Surrogate-model predictions

wurtzite GaN in P63mc, Re on Ga's site next to Ti on Ga's site by surrogate HSE (remark: shallow levels aren't counted) → transition level below conduction band (0/-1) 0.17 eV
bixbyite indium oxide, complex formed by In-site Ca and Li at an interstitial site by ML-HSE (remark: shallow levels aren't counted) → transition level below conduction band (+1/0) 2.28 eV
3C-silicon carbide, complex formed by Si-site P and C-site Pt by estimated HSE (remark: shallow levels aren't counted) → transition level below conduction band (0/-1) 0.45 eV
c-boron nitride, complex formed by B-site Ga and Cr at an interstitial site by ML-HSE (remark: shallow levels aren't counted) → transition level below conduction band (+1/0) 2 eV
HfO2 in Pca21, Si on Hf's site next to interstitial vanadium (V, which isn't a vacancy) by ML-HSE (remark: shallow levels aren't counted) → transition level below conduction band (+2/+1) 2.74 eV
hexagonal La2O3 in P-3m1, Ba on La's site next to interstitial Cr by ML-estimated HSE (remark: shallow levels aren't counted) → transition level below conduction band (0/-1) 1.44 eV
rutile tin dioxide, complex formed by Sn-site B and K at an interstitial site by ML-predicted HSE (remark: shallow levels aren't counted) → transition level below conduction band (+2/+1) 2.66 eV
beta-gallium oxide, complex formed by O-site N and Co at an interstitial site by ML-estimated HSE (remark: shallow levels aren't counted) → transition level below conduction band (+3/+2) 3.29 eV